ML-r²SCAN with HSE06's shift predicts that a-Hf0.81B0.12Si0.07O1.94 (remark: a learned potential made the glass; this method failed a lab check) has a predicted optical band gap (Tauc) of 5.60 eV.
ML-r²SCAN and r²SCAN+rVV10 gives Au2SiS3 (Pnnm) a static εr of 7.2.
ML-r²SCAN+rVV10 predicts that Al3Li2RaSc10 (P-62m) has a formation energy from the elements of -0.10 eV/atom.
an ML model of a dielectric-dependent hybrid+SOC predicts that NaSbO3/CaSnO3 on SrSnO3(001) (remark: this method failed a lab check) has a conduction band offset Ec(second layer) − Ec(first layer) of 1.65 eV.
ML-r²SCAN+U, with HSE06's ε∞ predicts that Cr3Li5O10Sb2 (P1) has a static εr of 16.1.
ML-DFT (r2SCAN) gives (W,Dy)Ox-inserted amorphous SiO2/HfO2 (inserted cations: 75% W, 25% Dy) (remark: a learned potential made the glass; this method failed a lab check; the HfO2 is largely crystalline) a change in threshold voltage of -0.201 V.
ML-DFT (r2SCAN) predicts that the Ba3O12Se2Sr3 (110) surface (I-4) (from the bulk band edges) has an IP of 4.13 eV.
ML-DD-RSH-CAM gives the point defect Ga_Mo in MoTe2 (P-6m2) (remark: further charges may be stable) a (0/−) acceptor level above the valence band of 0.53 eV.